Learned estimates of DFT results

C9 Sb2 Ti10 (R-3m) was studied in ML-r²SCAN, where its formation energy equals -0.89 eV/atom.

the (0 1 0) Al1 As1 Mg2 N4 surface (P1) was studied in ML-r²SCAN, where its surface energy equals 1.68 J/m2.

Co2 Sc1 Tl1 (I4/mmm) was studied in ML-r²SCAN, where its predicted E_gap equals 0.00 eV.

Within an ML model of the study of a defect (r2SCAN, against HSE06's band edges), a H(i) center in Ir1 O6 Y3 (R-3) (remark: further charges may be stable) is found to have a defect formation energy (DFE) with EF at the center of the band gap, under defect-favoring growth conditions of 1.74 eV.

Within ML-r²SCAN, Na2 Pb3 S6 Zr1 (C2/m) is found to have a mh* of 0.39 m₀.

Within ML-r²SCAN, a neutral V(S) center in Ag2 Cd1 Ge1 S3 Te1 (Cm) (S-rich chemical potentials) is found to have a formation energy E_f of 1.73 eV.

the (1 3 0) Ga1 Lu15 O16 S8 surface (Cm) was studied in ML-r²SCAN, where its surface energy equals 0.90 J/m2.

the (01-15) B3 Be2 Ru4 Ti6 V3 surface (R-3m) was studied in ML-r²SCAN, where its surface energy equals 2.82 J/m2.